ML estimates for materials that may not exist (not simulated directly).

Crystal & Method & Shortest distance across [Å] \\
\hline
Pm-3n W(100) on Fm-3m ZrB12(100), fit 2 & ML-r2SCAN+rVV10 & 2.1 \\
Si(111) covered by hexagonal MoS2(0001) & ML-r2SCAN+rVV10 & 2.4 \\
ScPt3(100) covered by rhombohedral MoS2(0001) & ML-r2SCAN+rVV10 & 2.4 \\
Cu2WS4(001) covered by Rb2HgO2(001) & ML-r2SCAN+rVV10 & 3.4 \\
Ru2Si(010) covered by YCu5(11-21) & ML-r2SCAN+rVV10 & 2.3 \\
monoclinic RuS2(001) covered by La2BiO2(101) & ML-r2SCAN+rVV10 & 2.7 \\
MoSe2(0001) covered by tetragonal BaTiO3(110) & ML-r2SCAN+rVV10 & 2.9 \\
LaCuOSe(101) covered by MgAl2O4(110) & ML-r2SCAN+rVV10 & 1.8 \\
AgGaSe2(101) covered by Rb2PtS2(011) & ML-r2SCAN+rVV10 & 2.4 \\
ZnSe(110) covered by TiSi2(010) (Cmcm) & ML-r2SCAN+rVV10 & 2.5 \\
I4/mmm La2BiO2(101) on I-42d AgAlSe2(101) & ML-r2SCAN+rVV10 & 1.8 \\
MgO(100) covered by FeNi3(100) & ML-r2SCAN+rVV10 & 2.2 \\